Estimates, from a fitted model

In Zn0.8S0.55Ga0.45P0.2 the ML-estimated bandgap is 2.7 eV at room temperature.

In contrast, Rb2SnCl3H0.15Br2.85 has an ML-estimated fundamental band gap of 4.72 eV.

Typical ML-estimated fundamental band gap of EuICl: 4.3 electron volts

Q: What is the ML-estimated band gap of Cs2SnCl5.86Br0.14?
A: 4.51 electron volts.

The ML-estimated band gap E_g of AgAsS3 is roughly 2.04 eV.

CdLi2GeTe4 exhibits an ML-estimated band gap of 1.4 eV.

At 300 K, Ga4RbNdSe8 has an ML-estimated band-gap energy of 2.73 electron-volts.

entry: NbKN2 [R-3m, rhombohedral] | ML-estimated band gap | 2.7 electronvolts

props['NaAu0.6Al0.4Cl4']['ML-estimated band gap'] = '2.51 eV'

Here, Gd3.94Y0.06TiSe4O4 has an ML-estimated band gap energy of 0.56 eV.

# ML-estimated E_g of Cu2HgGeS2.7Se1.3 [Pmn21, orthorhombic]: 1.4 electron volts

Right, the ML-estimated band gap of Ni0.2Ca0.8O is 3.7 eV.